# Neural-network predictions for materials that may not exist

[ML-r2SCAN+rVV10] monoclinic C2H4N4 in Cc: effective hole mass = 7.7 mₑ
[ML-r2SCAN+rVV10] SrCaSnBr6 in P-1: effective hole mass = 1.87 mₑ